Within ML-r2SCAN, Mg<sub>8</sub>Ti<sub>4</sub>SbPd<sub>7</sub> in C2/m, #12 is found to have a resistivity times mean free path along best axis of 21 ×10⁻¹⁶ Ω m². Sr<sub>2</sub>Ni<sub>3</sub>Bi<sub>2</sub> in C2/m, #12 was studied in ML-r2SCAN+rVV10, where its resistivity times mean free path along best axis equals 14 ×10⁻¹⁶ Ω m². CaSr<sub>3</sub>Pd<sub>2</sub> in Pmc2<sub>1</sub>, #26 was studied in ML-r2SCAN, where its resistivity times mean free path along best axis equals 36 ×10⁻¹⁶ Ω m². IrYGe in P4/nmm, #129 was studied in ML-r2SCAN, where its resistivity times mean free path along best axis equals 27 ×10⁻¹⁶ Ω m². Zr2ZnC in P21/m was studied in ML-r2SCAN, where its resistivity times mean free path along best axis equals 11 ×10⁻¹⁶ Ω m². Within ML-r2SCAN, Ca3PdNb in P21/c is found to have a resistivity times mean free path along best axis of 29 ×10⁻¹⁶ Ω m². HfSnMo in I4mm was studied in ML-r2SCAN, where its resistivity times mean free path along best axis equals 51 ×10⁻¹⁶ Ω m². Within ML-r2SCAN, CaRuAgP in P4/nmm, #129 is found to have a resistivity times mean free path along best axis of 15 ×10⁻¹⁶ Ω m². Within ML-r2SCAN, K<sub>2</sub>TaTiHg<sub>7</sub>Mo<sub>4</sub> in R-3, #148 is found to have a resistivity times mean free path along best axis of 19 ×10⁻¹⁶ Ω m². Ca4PtZrO in I4mm was studied in ML-r2SCAN+rVV10, where its resistivity times mean free path along best axis equals 24 ×10⁻¹⁶ Ω m². Ba<sub>5</sub>La<sub>3</sub>S<sub>8</sub> in R-3m, #166 was studied in ML-r2SCAN+rVV10, where its resistivity times mean free path along best axis equals 25 ×10⁻¹⁶ Ω m². Within ML-r2SCAN, Ba<sub>2</sub>Ir<sub>4</sub>Sn<sub>13</sub> in C2/m, #12 is found to have a resistivity times mean free path along best axis of 27 ×10⁻¹⁶ Ω m². Sr<sub>2</sub>Ni<sub>3</sub>MgSi<sub>4</sub> in P-4m2, #115 was studied in ML-r2SCAN, where its resistivity times mean free path along best axis equals 11 ×10⁻¹⁶ Ω m². Y2MgAs in R-3m was studied in ML-r2SCAN+rVV10, where its resistivity times mean free path along best axis equals 23 ×10⁻¹⁶ Ω m². RhCuGe<sub>2</sub> in P2<sub>1</sub>/m, #11 was studied in ML-r2SCAN, where its resistivity times mean free path along best axis equals 13 ×10⁻¹⁶ Ω m². Sc<sub>3</sub>MgPd in Cmcm, #63 was studied in ML-r2SCAN, where its resistivity times mean free path along best axis equals 17 ×10⁻¹⁶ Ω m².